Surrogate-model predictions

compound; space group; system; method; result
zinc-blende AlAs; -; nearest-neighbor pair of an extra, interstitial H atom and S at an As site; estimated HSE06; fixed-charge binding energy for S_As(+1) + H_i(+1) → S_As–H_i(+2) -0.37 eV
hexagonal lanthanum oxide; -; C replacing O paired with vanadium at an interstitial site; surrogate DFT-HSE06; binding energy (positive if they attract) (C_O(+4) + vanadium_i(+3) → C_O–vanadium_i(+7)) -1.14 eV
wurtzite AlN; -; Ga_Al-Re_Al pair; ML-HSE06; defect-pair binding energy for Ga_Al(0) + Re_Al(0) → Ga_Al–Re_Al(0) 0.02 eV
zinc-blende GaAs; -; nearest-neighbor pair of silicon in place of one arsenic atom and nickel in place of one gallium atom; surrogate HSE06; binding energy (positive if they attract) (Ni_Ga(0) + Si_As(-1) → Ni_Ga–Si_As(-1)) 0.18 eV
diamond-cubic Ge; Fd-3m; complex of Al at a site normally held by Ge and Pt at a site normally held by Ge at nearest-neighbour separation; estimated HSE06; Fermi-level-dependent binding energy at the conduction band's bottom 0.03 eV
4H-SiC; P63mc; nearest-neighbour configuration of substitutional Pd on the Si site and Al on the Si sublattice; surrogate HSE06; binding energy of the neutral pair 0.6 eV
monoclinic HfO2; P21/c; 1NN complex of a single Te atom replacing O with In occupying one Hf site; ML-HSE06; binding energy (positive if they attract) (between neutral defects) 2.18 eV
theta-Al2O3; -; F occupying one O site in the first coordination shell of a single P atom replacing O; estimated HSE06; energy lowering upon pairing, F_O(+1) + P_O(-1) → F_O–P_O(0) 1.05 eV
zinc-blende CdTe; -; Hf on Cd's site next to Mg on Cd's site; ML-estimated HSE06; binding energy of the +2 complex 0.05 eV
wurtzite GaN; -; single N atom replacing Ga adjacent to the Y-on-Ga substitution; ML-estimated HSE06; binding energy (positive if they attract) (N_Ga(+2) + Y_Ga(0) → N_Ga–Y_Ga(+2)) 0.69 eV
monoclinic Ga2O3; -; Ge_Ga-Cu_i complex; ML-HSE06; pair binding energy at total charge +2 -0.31 eV
zinc-blende GaSb; -; sulfur atom occupying an antimony site beside fluorine at an antimony site; ML-estimated HSE06; binding energy (positive if they attract) (between neutral defects) 0.76 eV
cubic BN; -; Si_N-Y_B pair; ML-estimated HSE06; binding energy (positive if they attract) (between neutral defects) 0.61 eV
diamond (C); -; Bi atom occupying a C site next to F in place of one C atom; ML-predicted HSE06; energy lowering upon pairing, Bi_C(+1) + F_C(-1) → Bi_C–F_C(0) 6.44 eV
bixbyite Sc2O3; -; substitutional Sn on the Sc sublattice beside Fe on the Sc site; ML-HSE06; binding energy (positive if they attract) (Fe_Sc(-1) + Sn_Sc(+1) → Fe_Sc–Sn_Sc(0)) 0.37 eV
bixbyite In2O3; -; nearest-neighbor pair of interstitial F and Te substituting for O; ML-HSE06; binding energy of the +5 complex 2.48 eV
monoclinic ZrO2; P21/c; complex of a single K interstitial and substitutional F on the O site at nearest-neighbour separation; ML-HSE06; binding energy for all-neutral constituents 0.43 eV
InGaZnO4; P2/m; Ga_Zn substitution paired with a Na atom occupying a Zn site, an ordered alloy; estimated HSE06; binding energy (positive if they attract) (Fermi level at the valence band's top) -0.01 eV
diamond cubic Si; Fd-3m; B_Si-N_i complex; surrogate HSE06; E_B (neutral) 1.73 eV
rutile SnO2; P42/mnm; Te at a site normally held by O immediately neighbouring the As-on-O substitution; estimated HSE06; defect-pair binding energy for As_O(-1) + Te_O(0) → As_O–Te_O(-1) 0.55 eV
α-SnO; P4/nmm; F interstitial in the first coordination shell of a single Mg atom replacing Sn; ML-predicted HSE06; energy released by the reaction Mg_Sn(0) + F_i(-1) → Mg_Sn–F_i(-1) 0.56 eV
cuprite Cu2O; -; Si_Cu substitutional defect adjacent to Li occupying one Cu site; estimated HSE06; neutral complex dissociation energy 0.13 eV
rock-salt MgO; -; nearest-neighbor pair of a Cu interstitial and Na in place of one Mg atom; ML-predicted HSE06; binding energy (positive if they attract) (Na_Mg(-1) + Cu_i(+3) → Na_Mg–Cu_i(+2)) 1.5 eV
anatase TiO2; -; Br at an O site next to the Ti vacancy; surrogate HSE06; complex binding energy, Br_O(+3) + v_Ti(0) → Br_O–v_Ti(+3) 2.24 eV
α-quartz SiO2; -; F occupying one O site with the Na interstitial as its nearest neighbour; ML-estimated HSE06; binding energy (positive if they attract) (F_O(+1) + Na_i(+1) → F_O–Na_i(+2)) -1.07 eV
zinc-blende ZnSe; -; one O atom in place of a host Se atom paired with the Cr_i defect at nearest-neighbour distance; ML-predicted HSE06; binding energy when E_F lies at mid-gap 0.3 eV
SiGe, ordered as zinc blende (the real alloy is random); -; Mg occupying one Si site and Al occupying one Si site on neighbouring sites; ML-estimated HSE06; binding energy of the 0 complex 0.2 eV
HfZrO4; Pc; germanium on the zirconium site beside aluminum on the zirconium site, an ordered alloy; ML-estimated HSE06; defect-pair binding energy for Al_Zr(0) + Ge_Zr(+1) → Al_Zr–Ge_Zr(+1) 0.5 eV
wurtzite BeO; -; Lu on Be's site next to Te on O's site; ML-predicted HSE06; binding energy (positive if they attract) (Lu_Be(+1) + Te_O(+3) → Lu_Be–Te_O(+4)) -0.22 eV
β-Si3N4; -; interstitial Fe beside S at a N site; estimated HSE06; defect-pair binding energy for S_N(+1) + Fe_i(0) → S_N–Fe_i(+1) 0.37 eV
zinc-blende InP; F-43m; interstitial K atom and O occupying one P site on neighbouring sites; estimated HSE06; neutral binding energy 0.57 eV
zinc-blende ZnS; -; Zn occupying one S site directly beside the Mo_Zn substitutional defect; ML-estimated HSE06; binding energy for E_F pinned at mid-gap 1.22 eV